Surrogate-model predictions for real and hypothetical materials (not calculations)

crystal, functional, remark, work of separation [J/m^2]
Fddd TiGe2(010) on top of Pm-3m NbO(100), ML-r2SCAN+rVV10, this method failed a lab check, 3.06